Calculated results with some random noise added

| compound | symmetry | system | theory | remark | result |
|---|---|---|---|---|---|
| wurtzite ZnO | - | Li_Zn substitution next to Mg on the Zn site | approximate HSE06 | a level of Li_Zn(0) may be missing; Li_Zn probably holds its hole too weakly here | binding energy of the 0 complex 0.03 eV |
| monoclinic HfO2 | - | nearest-neighbour configuration of a single Y atom replacing Hf and the Ba_Hf substitutional defect | approximate HSE06 | the host may rearrange around Ba_Hf–Y_Hf(+2); Ba_Hf–Y_Hf(0) has rearranged away from the named sites; the host may rearrange around Ba_Hf–Y_Hf(0) | thermodynamic +2/0 level above the valence band 0.33 eV |
| InGaZnO4 | P2/m | Si occupying one Ga site adjacent to substitutional Mg on the Zn site, an ordered alloy | approximate HSE06 | - | binding energy (positive if they attract) (Mg_Zn(0) + Si_Ga(+1) → Mg_Zn–Si_Ga(+1)) 0.04 eV |
| monoclinic ZrO2 | - | F in place of one O atom next to a vacancy on the O site | approximate HSE06 | - | (+2/+1) level measured from the valence band maximum 3.49 eV |
| monoclinic Ga2O3 | - | first-neighbour pair formed by N on the O sublattice and Be substituting for Ga | approximate HSE06 | - | binding energy, neutral complex from neutral partners 1.1 eV |
| sinoite (Si2N2O) | - | nearest-neighbour configuration of substitutional F on the O site and the N_O substitutional defect | approximate HSE06 | the host may rearrange around F_O(0) | neutral binding energy 3.31 eV |
| cubic BN | - | single C atom replacing B directly beside a single N vacancy | approximate HSE06 | C_B–v_N can rearrange into a lower defect; v_N can rearrange into a lower defect | equilibrium binding energy at the valence band's top -0.99 eV |
| α-Al2O3 | - | complex of a C atom occupying an Al site and Mg on the Al site | approximate HSE06 | - | ε(+3/+2) above the valence band maximum -0.01 eV |
| fluorite CaF2 | - | Zn on interstitial sites [+2] | approximate r2SCAN | - | kinetic barrier to long-range diffusion (in all three dimensions) 1.83 eV |
| silicon | - | gallium replacing a silicon atom next to interstitial sodium | approximate HSE06 | - | binding energy of the complex formed via Ga_Si(-1) + Na_i(+1) → Ga_Si–Na_i(0) 0.58 eV |
| 4H-SiC | - | nearest-neighbor pair of interstitial C and P on the C site | approximate HSE06 | - | transition level above valence band (+2/+1) 1.58 eV |
| wurtzite GaN | P63mc | As on N's site next to In on Ga's site | approximate HSE06 | - | neutral-state association energy -0.57 eV |